| Formula | Symmetry | System | Method | Remark | Result |
|---|---|---|---|---|---|
| PbGa₆Zn₃Se₁₃ | P2₁ | - | ML-G0W0 with spin-orbit coupling | - | predicted energy band gap 2.67 eV |
| Zr-Nb-O glass (cation ratio Zr:Nb = 73:27) | - | - | ML-r2SCAN meta-GGA | a learned potential made the glass | static k value 24.1 |
| CsK₂HoP₂O₈ | P3̄m1 | - | ML-r2SCAN meta-GGA | - | static relative permittivity 9.2 |
| Bi₂CaSiO₆ | P1̄ | - | ML-r2SCAN meta-GGA | - | effective mass of a hole (m*h) 3.4 m₀ |
| Rh4Pd2Be5 | I4mm | (001) surface | ML-RPBE | - | Ead of O using RPBE 0.41 eV |
| ZnNb₅Sc₂B₂ (001) surface | Amm2 | - | ML-r2SCAN meta-GGA | - | surface formation energy 1.68 J/m2 |
| IrNb on amorphous ZrO2 with 2 O/nm² between them | - | - | ML-r2SCAN meta-GGA | a learned potential made the glass | ideal work of separation with unrelaxed surfaces 3.90 J/m2 |
| MgLu₃Sr₆ | P3m1 | - | ML-r2SCAN meta-GGA | - | predicted energy band gap 0.00 eV |
| Fe (110)/olivine-structured Mg₂SiO₄ (100) interface | - | - | ML-r2SCAN+rVV10 | this method failed a lab check | ideal work of separation 1.17 J/m2 |
| Fm-3m Yb(100) on P4/nmm LiOH(001) | - | - | ML-r2SCAN+rVV10 | this method failed a lab check | ideal work of separation 0.50 J/m2 |
| In₀.₁₈₇₅Al₀.₇₅Ga₀.₀₆₂₅As₀.₁₈₇₅P₀.₈₁₂₅/InP heterostructure, strained to AlAs (001) | - | - | ML-HSE06 + SOC | this method failed a lab check | conduction band offset (InP relative to In₀.₁₈₇₅Al₀.₇₅Ga₀.₀₆₂₅As₀.₁₈₇₅P₀.₈₁₂₅) -0.15 eV |
| Ga₄Zn₂La₃ | C2/m | - | ML-r2SCAN meta-GGA | - | bulk modulus B 66 GPa |
| Co (0001)/rutile-structured ZnF₂ (110) interface | - | - | ML-r2SCAN+rVV10 with HSE06 band edges | - | n-SBH 1.70 eV |
| YCaSi₂ | C2/c | - | ML-r2SCAN meta-GGA | - | bulk modulus B 68 GPa |
| MgAg₂GeTe₄ | I4̄2m | - | ML-GW (G0W0@r2SCAN) | - | predicted energy band gap 0.85 eV |
| BaZr gate electrode on ZrO₂ | - | - | ML-r2SCAN meta-GGA | a learned potential made the glass; this method failed a lab check | eWF 3.56 eV |